README: all listed values are machine-learned estimates of what the stated method would give and should not be cited as calculations or measurements. Some random noise has been added.

With estimated DFT (r2SCAN), the segregation energy per dopant atom for one chlorine atom in an interstitial position at the buried interface of LaGa2-covered Si(001) (remark: an idealized interface) is -3.98 eV.
Based on estimated DFT (r2SCAN), the interface segregation energy (referenced to the dopant inside the semiconductor, negative if the best interface site attracts it) for a substitutional nitrogen atom at the interface between Dy2O3 and SiGe(001) (remark: an idealized interface; a learned potential made the glass) is estimated at -2.36 eV.
For interstitial Mo next to interstitial S in diamond-cubic Ge (Fd-3m), the binding energy Eb (positive = bound) for neutral defects at the estimated hybrid DFT (HSE06) level of theory is 1.0 eV.
In the estimated DFT (r2SCAN) description of Mo(110)/rock salt-structured ZrN(110) with 1.2e15 chlorine atoms per square centimetre between film and substrate (remark: not checked against measurements), the work of separation after relaxation is 2.0 J/m².
For tellurium at a site normally held by Ge in the interfacial region of Yb3Ge5/Ge(111) (remark: an idealized interface), the interfacial segregation energy (energy at the preferred interface site, taking the semiconductor interior as zero) at the estimated DFT (r2SCAN) level of theory is -1.7 eV.
For reference, the estimated DFT (r2SCAN) interfacial work of separation (both surfaces relaxed, impurity retained by the one that binds it more strongly) for an interface holding 13.1 atoms of titanium per square nanometre between Sr(001) and orthorhombic perovskite-structured LaScO3(100) (remark: not checked against measurements) is about 1.3 J/m².
The relaxed separation work (lower of the values for leaving the impurity on the film or on the substrate) obtained with estimated DFT (r2SCAN) for the interface between Ir(111) and BaO-terminated cubic perovskite-structured BaSnO3(001) containing a sheet density of 1.3e15 sulfur atoms per cm² (remark: not checked against measurements) is 0.08 J/m².
For interstitial nickel at the interface that SiGe(110) forms with Li (remark: an idealized interface), we find the estimated DFT (r2SCAN) segregation energy to be -0.43 eV.
Estimated hybrid DFT (HSE06) predicts the association energy (neutral defects, isolated defects minus complex) for substitutional Na on the Si site complexed with substitutional vanadium on the Ge site in zincblende SiGe (F$\bar{4}$3m, ordered alloy) to be 2.4 eV.
